Estimated by a model fitted to DFT

Formula; Functional; Remark; W_sep [J/m2]
Fm-3m BaSe (100)/I4/mmm Ca4Sb2O (001) stack; ML-estimated r²SCAN+rVV10; -; 0.99
Cmcm TiSi2(010) on I4/mcm Ta5Ge3(110); ML-estimated r²SCAN+rVV10; -; 4.12
Pm-3m NiAl(110) on I4/mcm W2B(211); ML-estimated r²SCAN+rVV10; -; 4.33
Fm-3m MgO (100)/R-3m NaInSe2 (10-14) stack; ML-estimated r²SCAN+rVV10; -; 0.41
P42/mnm RuO2 (110)/P-3m1 CaCd2Sb2 (01-11) stack; ML-estimated r²SCAN+rVV10; this method failed a lab check: work of separation; 1.57
I4/mmm In(110) on Pm-3m Ni3Ge(110); ML-estimated r²SCAN+rVV10; -; 3.29
P-31m Ta2N(0001) on Im-3m Na(111); ML-estimated r²SCAN+rVV10; -; 1.79
Pm-3m LaCd (110)/P63/mcm Zr5Ge3 (10-10) stack; ML-estimated r²SCAN+rVV10; -; 2.51
Fm-3m Pt (111)/I4/mcm Nb5Si3 (110) stack; ML-estimated r²SCAN+rVV10; -; 5.35
F-43m InP (100)/Fd-3m CoAl2O4 (100) stack; ML-estimated r²SCAN+rVV10; -; 2.2
Pm-3m LaB6 (111)/R-3c NaNO3 (0001) stack; ML-estimated r²SCAN+rVV10; this method failed a lab check: work of separation; 0.49
Fddd TiSi2 (010)/Fm-3m CoSi2 (111) stack; ML-estimated r²SCAN+rVV10; -; 2.72
F-43m GaAs (100)/P4/nmm AgLaOS (102) stack; ML-estimated r²SCAN+rVV10; -; 1
CaTiO3 (100) with a CoAl (110) overlayer; ML-estimated r²SCAN+rVV10; this method failed a lab check: a work of adhesion's change between two substrates; 1.07
I4/mcm W5Si3(110) on Imm2 Cu2SnTe3(010); ML-estimated r²SCAN+rVV10; -; 2.16
P6/mmm YSi2 (10-11)/P6/mmm YB2 (10-10) stack; ML-estimated r²SCAN+rVV10; -; 3.45
Fm-3m TbTe (100)/I4/mmm NbGa3 (001) stack; ML-estimated r²SCAN+rVV10; -; 1.54
P-62m Pt2Ge (10-10)/Pm-3m TlBr (110) stack; ML-estimated r²SCAN+rVV10; this method failed a lab check: work of separation; 0.84
TiAl(101) on Pb-ended PbTiO3(100) (tetragonal perovskite structure); ML-estimated r²SCAN+rVV10; this method failed a lab check: a work of adhesion's change between two substrates; 1.1
I4/mmm Y2BiO2(101) on Im-3m Fe(110); ML-estimated r²SCAN+rVV10; -; 1.72
Im-3m Nb (110)/Pm-3m Ba3SnO (110) stack; ML-estimated r²SCAN+rVV10; -; 1.23
Pbcn Rh2S3 (100)/P63/mmc YCuO2 (11-22) stack; ML-estimated r²SCAN+rVV10; -; 1.54
P63/mmc NiSb(0001) on Fm-3m LaMg3(111); ML-estimated r²SCAN+rVV10; -; 3.06
Pm-3n Nb3Pt (110)/R-3m RbHoO2 (10-14) stack; ML-estimated r²SCAN+rVV10; this method failed a lab check: work of separation; 1.77